formula & theory & remark & electron Schottky barrier [eV] \\
\hline
P63/mmc Ru(10-11) on R-3m KDyS2(10-14), fit 2 & ML-r²SCAN+rVV10 with HSE06 band edges & this method failed a lab check; 4f levels left out & 0.73 \\
monoclinic Pd$_{5}$B$_{2}$(100) on top of trigonal Si$_{3}$N$_{4}$(10$\bar{1}$0) & ML-r²SCAN+rVV10 with HSE06 band edges & this method failed a lab check & 4.32 \\
fcc Pt(100) on top of rhombohedral RbNdO$_{2}$(10$\bar{1}$4) & ML-r²SCAN+rVV10 with HSE06 band edges & this method failed a lab check; 4f levels left out & 2.37 \\
tetragonal TaO$_{2}$(100) on top of trigonal SrMg$_{2}$Bi$_{2}$(0001) & ML-r²SCAN+rVV10 with HSE06 band edges & this method failed a lab check & 0.81 \\
hexagonal Ta$_{4}$AlC$_{3}$(0001) on top of cubic PoO$_{2}$(111) & ML-r²SCAN+rVV10 with HSE06 band edges & this method failed a lab check & -0.08 \\
orthorhombic AuSn$_{4}$(001) on top of tetragonal AgAlS$_{2}$(103) & ML-r²SCAN+rVV10 with HSE06 band edges & this method failed a lab check & 1.59 \\
bcc Li(110) on top of cubic SrSe(100), fit 2 & ML-r²SCAN+rVV10 with HSE06 band edges & this method failed a lab check & 0.18 \\
FeZr$_{3}$Si$_{2}$(001) [Pbcn] on top of cubic GaP(111)A, fit 3 & ML-r²SCAN+rVV10 with HSE06 band edges & this method failed a lab check & 1.18 \\